# Learned estimates of DFT results for real and hypothetical materials

| Crystal | Functional | Density (d) [g/cc] |
|---|---|---|
| a-S<sub>40</sub>Te<sub>18</sub>As<sub>17</sub>Ge<sub>15</sub>Mg<sub>10</sub> | an ML model of a learned potential | 3.65 |
| a-Si<sub>0.54</sub>La<sub>0.46</sub>O<sub>0.94</sub>N<sub>0.55</sub> | an ML model of a learned potential | 4.73 |